Neural-network predictions for materials that may not exist.

Calculations on a Rh₂P (100)/bcc W (110) junction with ML-r²SCAN+rVV10 (remark: this method failed a lab check) yield a W_sep of 5.77 J m⁻².
With ML-r²SCAN+rVV10, we obtain for a CaS (100)/AlGaN₂ (100) [wurtzite (11-20)] junction (remark: this method failed a lab check) a W_sep of 1.03 J m⁻².
With ML-r²SCAN+rVV10, we obtain for a Pt (100)/VRh₃ (100) junction (remark: this method failed a lab check) a W_sep of 5.89 J m⁻².
Calculations on a cubic C (100)/Sc₄C₃ (100) junction with ML-r²SCAN+rVV10 (remark: this method failed a lab check) yield a W_sep of 3.22 J m⁻².
With ML-r²SCAN+rVV10, we obtain for Fm-3m YP(100) on R-3m RbLaO2(0001) (remark: this method failed a lab check) a W_sep of 0.26 J m⁻².
With ML-r²SCAN+rVV10, we obtain for Fm-3m SrSe(100) on Pnma Pd3B(001), fit 2 (remark: this method failed a lab check) a W_sep of 1.29 J m⁻².
With ML-r²SCAN+rVV10, we obtain for a Mg₂SiO₄ (100)/BeS (100) junction (remark: this method failed a lab check) a W_sep of 1.70 J m⁻².
Calculations on a Nb₂O₅ (100)/RbNdSe₂ (101̄4) junction with ML-r²SCAN+rVV10 (remark: this method failed a lab check) yield a W_sep of 0.64 J m⁻².
With ML-r²SCAN+rVV10, we obtain for Pm-3m PrCd(100) on Pm-3m Pd3Sn(111) (remark: this method failed a lab check) a W_sep of 2.80 J m⁻².
With ML-r²SCAN+rVV10, we obtain for F-43m TiPtGe(110) on Fm-3m Al(111) (remark: this method failed a lab check) a W_sep of 2.86 J m⁻².
With ML-r²SCAN+rVV10, we obtain for a Sr₂Nb₅O₉ (001)/RbF (100) junction (remark: this method failed a lab check) a W_sep of 1.05 J m⁻².
With ML-r²SCAN+rVV10, we obtain for P-6m2 TaN(10-11) on Fm-3m HfC(100) (remark: this method failed a lab check) a W_sep of 3.92 J m⁻².
With ML-r²SCAN+rVV10, we obtain for P4/mcc NbTe4(110) on P6/mmm LaZn5(0001) (remark: this method failed a lab check) a W_sep of 1.32 J m⁻².
Calculations on an Y₂BiO₂ (103)/MoB (001) junction with ML-r²SCAN+rVV10 (remark: this method failed a lab check) yield a W_sep of 1.70 J m⁻².
With ML-r²SCAN+rVV10, we obtain for Fm-3m Au(111) on R-3m KTbS2(0001), fit 2 (remark: this method failed a lab check) a W_sep of 0.42 J m⁻².
With ML-r²SCAN+rVV10, we obtain for a Rh₂O₃ (010)/CaMoO₄ (001) junction (remark: this method failed a lab check) a W_sep of 1.86 J m⁻².
With ML-r²SCAN+rVV10, we obtain for a SrF₂ (111)/Na₂Se (110) junction, coincidence cell 2 (remark: this method failed a lab check) a W_sep of 0.47 J m⁻².
Calculations on a CaCd₂As₂ (0001)/Cr (110) junction, coincidence cell 3 with ML-r²SCAN+rVV10 (remark: this method failed a lab check) yield a W_sep of 2.12 J m⁻².
With ML-r²SCAN+rVV10, we obtain for a ZnSiAs₂ (100)/Ta₃B₂ (100) junction, coincidence cell 2 (remark: this method failed a lab check) a W_sep of 3.30 J m⁻².
Calculations on a Pt (111)/GeSe (100) junction with ML-r²SCAN+rVV10 (remark: this method failed a lab check) yield a W_sep of 1.79 J m⁻².
With ML-r²SCAN+rVV10, we obtain for F-43m InAs(100) on Pbcn CaB2O4(001) (remark: this method failed a lab check) a W_sep of 0.43 J m⁻².
Calculations on I4/mmm TiAl3(112) on Pnma Sr2Ge(001) with ML-r²SCAN+rVV10 (remark: this method failed a lab check) yield a W_sep of 1.31 J m⁻².
With ML-r²SCAN+rVV10, we obtain for Fm-3m Li2Se(110) on Pnma Sr3SiO(100) (remark: this method failed a lab check) a W_sep of 0.79 J m⁻².
Calculations on a Mn₂Au (001)/GdGaO₃ (001) junction with ML-r²SCAN+rVV10 (remark: this method failed a lab check) yield a W_sep of 1.85 J m⁻².
With ML-r²SCAN+rVV10, we obtain for a Pd₂Si (0001)/CdTe (110) junction (remark: this method failed a lab check) a W_sep of 1.16 J m⁻².
Calculations on a RuO₂ (110)/Si (100) junction with ML-r²SCAN+rVV10 (remark: this method failed a lab check) yield a W_sep of 3.15 J m⁻².
Calculations on an orthorhombic SrZrO₃ (010)/Sr₂GeSe₄ (100) junction with ML-r²SCAN+rVV10 (remark: this method failed a lab check) yield a W_sep of 0.89 J m⁻².
Calculations on a MgAl₂O₄ (100)/AlAs (110) junction with ML-r²SCAN+rVV10 (remark: this method failed a lab check) yield a W_sep of 2.17 J m⁻².
Calculations on a NaBr (100)/In₆S₇ (100) junction with ML-r²SCAN+rVV10 (remark: this method failed a lab check) yield a W_sep of 0.26 J m⁻².
With ML-r²SCAN+rVV10, we obtain for a NaF (100)/BaSnO₃ (100) junction, coincidence cell 3 (remark: this method failed a lab check) a W_sep of 0.99 J m⁻².
Calculations on an YScO₃ (110)/Ge₂As₂Te₅ (0001) junction with ML-r²SCAN+rVV10 (remark: this method failed a lab check) yield a W_sep of 0.40 J m⁻².
Calculations on P-6m2 WC(10-10) on P63mc CdS(11-20) with ML-r²SCAN+rVV10 (remark: this method failed a lab check) yield a W_sep of 0.88 J m⁻².